A fitted model's guesses for known or invented materials (not first-principles results)

According to ML-r2SCAN meta-GGA, hexagonal GaAlCO [P63mc] has a hole effective mass in the ab plane of 0.74 m_0.
At the ML-r2SCAN meta-GGA level, hexagonal La3Bi2H5Se5 [P-6m2] shows a hole effective mass in the ab plane of 0.73 m_0.